| formula | symmetry | system | theory | remark | result |
|---|---|---|---|---|---|
| monolayer MoS2 on Co(10-10) | - | - | ML-r²SCAN+rVV10 | - | rigid work of separation 1.4 J/m² |
| MgTaNbO$_6$ | No. 8 | O interstitial | ML-r²SCAN with HSE06 band edges | further charges may be stable | acceptor ionization energy (0/-) 2.5 eV |
| CuAg$_9$ (112) surface | No. 123 | - | ML-r2SCAN meta-GGA | - | workfunction 4.4 eV |
| amorphous silicon-nitrogen-hydrogen (75 at.% Si, 14 at.% N and 11 at.% H, 2.447 g/cm3) | - | - | ML-r²SCAN+rVV10 | a learned potential made the glass | formation energy per atom (E$_{form}$) 0.0 eV per atom |
| hexagonal MoSe$_2$(0001) with a hexagonal Sr(10$\bar{1}$0) overlayer | - | - | ML-r²SCAN+rVV10 with HSE06 band edges | this method failed a lab check | electron Schottky barrier 0.5 eV |
| Zr$_2$ZnGa$_2$ | No. 43 | - | ML-r2SCAN meta-GGA | - | predicted band gap E$_g$ 0.0 eV |
| La$_{0.5}$Y$_{0.5}$ScO$_3$–KTa$_{0.5}$Nb$_{0.5}$O$_3$ heterointerface (substrate: SrTiO$_3$(001)) | - | - | an ML model of a dielectric-dependent hybrid+SOC | this method failed a lab check | E$_c$(KTa$_{0.5}$Nb$_{0.5}$O$_3$) - E$_c$(La$_{0.5}$Y$_{0.5}$ScO$_3$) -3.2 eV |
| C$_7$H$_9$Cl$_2$GaN | No. 12 | - | ML-r²SCAN+rVV10 | - | m$_h$ 6 m0 |
| Cs3NTe3 | Cm | - | ML-HSE06 hybrid DFT | - | predicted band gap E$_g$ 1.5 eV |
| Ni$_3$Sn$_2$O$_7$ (100) surface | No. 36 | - | ML-r2SCAN meta-GGA | - | ionization potential 5.8 eV |
| RbP5 | Pmc21 | - | ML-HSE06 hybrid DFT | - | predicted band gap E$_g$ 2.1 eV |
| Hg$_{0.25}$Cd$_{0.75}$S$_{0.125}$Se$_{0.875}$–ZnCdS (Zn fraction 0.5625) heterointerface (substrate: GaSb(110)) | - | - | ML-HSE06+SOC | this method failed a lab check | E$_v$(Hg$_{0.25}$Cd$_{0.75}$S$_{0.125}$Se$_{0.875}$) - E$_v$(Zn$_{0.5625}$Cd$_{0.4375}$S) 0.3 eV |